Estimated by a model fitted to DFT

{"formula": "NbGe₂(10-10) (P6₂22)/Rb₂PtCl₆(110) (Fm-3m)", "xc": "ML-r2SCAN+rVV10", "remark": "this method failed a lab check: work of separation", "work of separation [J/m²]": 1.47}
{"formula": "YCo₅(0001) (P6/mmm)/Ta₂Ni(110) (I4/mcm)", "xc": "ML-r2SCAN+rVV10", "work of separation [J/m²]": 5.61}
{"formula": "P63/mmc Sr(10-11) on P-3m1 AgScSe2(10-10)", "xc": "ML-r2SCAN+rVV10", "remark": "this method failed a lab check: work of separation", "work of separation [J/m²]": 1.58}
{"formula": "Pt₅Se₄(001) (P2₁/c)/NaScO₂(10-14) (R-3m)", "xc": "ML-r2SCAN+rVV10", "remark": "this method failed a lab check: work of separation", "work of separation [J/m²]": 0.52}